Estimates, from a fitted model

Each compound, then its ML-estimated formation enthalpy [eV/at.]
Pr₅Fe₃ | -0.01
HfBi | -0.44
RbAlH2CO5 | -2.0
Eu₀.₉₈La₀.₀₂Pd₃B₀.₄₈ | -0.69
RbSr₂P₂HO₈ | -2.8
RbSrCl₃ | -2.6
GeRuO₃ | -1.4
SiN | -1.2
Gd4ReH4NO10 | -2.4
TmO₂ | -3.4
PrZn5 | -0.35
NbP₂ | -0.77
Al₂CdSe₃O₁₀ | -1.8
rhombohedral BaTiH₆ (space group No. 166) | -0.39
TbS₂ | -2.0
monoclinic BBrF₆ (space group No. 14) | -1.8